Learned estimates of DFT results (not calculations):

crystal, space group, system, functional, remark, result
(20-1)-oriented Pd₄CuIr surface, "C2/c, #15", -, ML-r²SCAN, -, work function 4.98 eV
Si12N29, C2/m, "neutral N vacancy, N-rich", ML-r²SCAN, -, formation energy 0.15 eV
InₓGa₁₋ₓAs (x = 0.625)–Hg₀.₃₁₂₅Cd₀.₁₈₇₅Mg₀.₅S₀.₃₁₂₅Se₀.₆₈₇₅ heterointerface on InP(001), -, -, ML-HSE06+SOC, this method failed a lab check, hole barrier from the first layer into the second 1.06 eV
ordered Mg₀.₅Zn₀.₅O, "Pmc2₁, #26", "Al dopant on a Zn site (AlZn), under the most favorable growth conditions for the defect", ML-r²SCAN with HSE06 band edges, further charges may be stable, formation energy with Fermi level in mid gap -0.98 eV